Q: What does ML-RPBE give for the (101) surface of Rh4MnSc3 (P4/mmm, #123)?
A: The CO adsorption energy (RPBE) is -1.79 eV.

Task: estimate the ML-r²SCAN with HSE06 band edges result for a V_C center in C2CoO4 (Fddd, #70) (in the growth limit that most favours this defect) (remark: further charges may be stable).
Answer: formation energy with the Fermi level at midgap 2.07 eV

Task: estimate the ML-r²SCAN with HSE06 band edges result for TiH2/In2AsP (001) (remark: this method failed a lab check).
Answer: Ec − EF at the interface -0.13 eV

Q: What does ML-r²SCAN+rVV10 give for amorphous Ge0.11B0.07C0.82 (density 1.640 g/cm³) (remark: a learned potential made the glass)?
A: The Young modulus is 122 GPa.